Values estimated by a neural network for materials that may not exist.

* Ag2AlBO4 (space group P-42m), interstitial B, in the growth that favours it most: ML-r²SCAN with HSE06 band edges (remark: further charges may be stable) formation energy with Fermi level in mid gap 5.63 eV
* rhombohedral ScB (space group R-3m): ML-r2SCAN meta-GGA formation energy -0.61 eV per atom
* scheelite-structured SrMoO4(112)/Mo(110) interface: ML-r²SCAN+rVV10 with HSE06 band edges electron barrier 0.79 eV
* tetragonal Ti2RuO6 (space group I-4m2): ML-r2SCAN meta-GGA plasma frequency 1.09 eV